Estimates, from a fitted model

Columns: ML-estimated Young's modulus [gigapascals]; ML-estimated formation enthalpy [eV atom⁻¹]; ML-estimated Debye temperature [kelvin]; ML-estimated bulk modulus [gigapascals]
TmZrMoN 190, -1.0, 328, 150
FeO4 21, -0.49, 224, 11
Ti8GeC7 380, -0.9, 825, 210
Na2BaGeO4 80, -2.4, 364, 67
Ni0.6Au0.4 150, 0.02, 268, 170
AlSiMo6O4 250, -1.2, 453, 240
Gd0.02Sm0.98Te1.85 75, -1.5, 205, 62
Ta2Al0.75Ga0.25C 290, -0.57, 417, 220
La2S2O 90, -3.0, 285, 80
HfTiWC3 480, -0.76, 610, 280
Ta0.1V0.9C (No. 225) 460, -0.56, 872, 290
Ti0.6305Mo0.0195Ta0.11V0.24C 470, -0.8, 808, 260
As0.15Si0.85 140, -0.05, 512, 80
LaBi7 39, -0.28, 119, 44
Mo2Si (No. 60) 330, -0.36, 533, 240
Rb2Si2O5 61, -2.9, 354, 43
TiCu3 (No. 139) 140, -0.08, 359, 140
Rh0.15Cu0.85 150, -0.01, 335, 160
ScSn3 50, -0.45, 210, 61
Ni4Sb8.84Sn3.16 100, -0.23, 234, 79
GdNi2.19Fe0.81 110, -0.28, 271, 110
Ir2Pt2O7 220, -0.70, 365, 260
Gd5Mg5Al12Fe4Ge6 140, -0.49, 375, 90
Nb4HfSi5 300, -0.70, 510, 180